Neural-network predictions for materials that may not exist

Compound; Space group; System; Functional; Remark; Result
melt-quenched amorphous Te₄₆Ge₂₇In₂₇; -; -; ML-r²SCAN with HSE06's shift; "a learned potential made the glass; this method failed a lab check"; estimated Tauc gap 0.35 eV
Bi₃Ti/HfO₂, with 4.5 interfacial O atoms per nm²; -; -; ML-r2SCAN; a learned potential made the glass; unrelaxed W_sep 2.63 J/m²
HfO₂(001) (Pbca) on top of orthorhombic AlO₂H(100); -; -; ML-r²SCAN+rVV10 with HSE06 band edges; -; E_v(HfO₂) - E_v(AlO₂H) 0.04 eV
AgAcSi₃O₈; P1̄, No. 2; T/K = 300; ML-r2SCAN; -; κ_lat without phonon-isotope scattering 1.40 W/m-K
interface of In₀.₅Al₀.₅As₀.₇₅Sb₀.₂₅ with AlSb, (001) orientation, at the in-plane lattice constant of InAs; -; -; ML-HSE06 + SOC; this method failed a lab check; E_v(In₀.₅Al₀.₅As₀.₇₅Sb₀.₂₅) - E_v(AlSb) -0.20 eV
Sc₂Fe₃Ti; P6₃/mmc, No. 194; -; ML-r2SCAN; -; compression modulus 102 GPa
interface of InₓGa₁₋ₓAs (x = 0.8125) with Al₀.₇₅Ga₀.₂₅As₀.₀₆₂₅Sb₀.₉₃₇₅, (001) orientation, at the in-plane lattice constant of InAs; -; -; ML-HSE06 + SOC; this method failed a lab check; E_v(In₀.₈₁₂₅Ga₀.₁₈₇₅As) - E_v(Al₀.₇₅Ga₀.₂₅As₀.₀₆₂₅Sb₀.₉₃₇₅) -0.23 eV
KSrHgBi; F-43m; -; ML-r²SCAN+rVV10; -; hole effective mass m_p* 0.277 m_0
Cs₆Tl₉HgI₅Br₁₂; P2₁/c, No. 14; -; ML-r²SCAN+rVV10; -; CBM effective mass 1.00 m_0
K₃ScAs₂; Ibam, No. 72; -; ML-r²SCAN+rVV10; -; hole effective mass m_p* 1.16 m_0
Dy2Zr6Fe11Ge4B3; Pnma; -; ML-r2SCAN; -; compression modulus 133 GPa
Ti3Ta2NbN6; C2/m; -; ML-r2SCAN; -; G-modulus 180 GPa